Predictions of a model fitted to DFT for known or invented materials (not calculations)

[ML-r2SCAN meta-GGA] As0.57Te0.32Se0.11 glass (remark: a learned potential made the glass): static relative permittivity εr = 20.1
[ML-r2SCAN meta-GGA] hafnium scandium silicon tantalum oxynitride glass (Sc/(Hf+Sc+Si+Ta) = 0.32, Si/(Hf+Sc+Si+Ta) = 0.12, Ta/(Hf+Sc+Si+Ta) = 0.1, N/(N+O) = 0.5) (remark: a learned potential made the glass): static relative permittivity εr = 22.4
[ML-r2SCAN meta-GGA] amorphous Zn53Ga30Sn17 oxide (remark: a learned potential made the glass): static relative permittivity εr = 13.1
[ML-r2SCAN meta-GGA] Hf0.68La0.21Pb0.11O1.78 glass (remark: a learned potential made the glass): static relative permittivity εr = 21.3
[ML-r2SCAN meta-GGA] S0.79Se0.13Sr0.08 glass (remark: a learned potential made the glass): static relative permittivity εr = 6.34
[ML-r2SCAN meta-GGA] Si0.84Bi0.1Ba0.06O1.89 glass (remark: a learned potential made the glass): static relative permittivity εr = 5.59
[ML-r2SCAN meta-GGA] amorphous Se87Ge13 oxide (remark: a learned potential made the glass): static relative permittivity εr = 9.1
[ML-r2SCAN meta-GGA] amorphous Zn58Fe26Si16 oxide (remark: a learned potential made the glass): static relative permittivity εr = 11.4
[ML-r2SCAN meta-GGA] In0.5Al0.35Sn0.15O1.57 glass (remark: a learned potential made the glass): static relative permittivity εr = 13.4
[ML-r2SCAN meta-GGA] Te0.51Se0.22Ge0.2As0.07 glass (remark: a learned potential made the glass): static relative permittivity εr = 18.7
[ML-r2SCAN meta-GGA] amorphous Si85N15 at 2.543 g/cm³ (remark: a learned potential made the glass): static relative permittivity εr = 17.4
[ML-r2SCAN meta-GGA] amorphous P26As32Se42 (remark: a learned potential made the glass): static relative permittivity εr = 12.3
[ML-r2SCAN meta-GGA] Si0.52Sr0.24Ba0.24O1.52 glass (remark: a learned potential made the glass): static relative permittivity εr = 9.6
[ML-r2SCAN meta-GGA] H0.44C0.41Zr0.15 glass (ρ = 2.321 g/cm³) (remark: a learned potential made the glass): static relative permittivity εr = 12.5
[ML-r2SCAN meta-GGA] amorphous As31Ge35Ta11S23 (remark: a learned potential made the glass): static relative permittivity εr = 19.6
[ML-r2SCAN meta-GGA] P0.91W0.09O2.54 glass (remark: a learned potential made the glass): static relative permittivity εr = 6.17
[ML-r2SCAN meta-GGA] Se0.38As0.32Ge0.24Te0.06 glass (remark: a learned potential made the glass): static relative permittivity εr = 12.8
[ML-r2SCAN meta-GGA] amorphous N89B7Ba4 oxynitride with 35% N (remark: a learned potential made the glass): static relative permittivity εr = 6.77
[ML-r2SCAN meta-GGA] amorphous Si63W27Al10 oxide (remark: a learned potential made the glass): static relative permittivity εr = 5.20
[ML-r2SCAN meta-GGA] InGaSnOx glass (In:Ga:Sn = 51:27:22) (remark: a learned potential made the glass): static relative permittivity εr = 14.8
[ML-r2SCAN meta-GGA] Si0.44Y0.43Al0.13O1.72 glass (remark: a learned potential made the glass): static relative permittivity εr = 10.3
[ML-r2SCAN meta-GGA] silicon zirconium oxynitride glass (Zr/(Si+Zr) = 0.16, N/(N+O) = 0.67) (remark: a learned potential made the glass): static relative permittivity εr = 9.6
[ML-r2SCAN meta-GGA] Sb0.49S0.29Se0.14Ba0.08 glass (remark: a learned potential made the glass): static relative permittivity εr = 27.3
[ML-r2SCAN meta-GGA] W0.73Te0.27O2.73 glass (remark: a learned potential made the glass): static relative permittivity εr = 16.1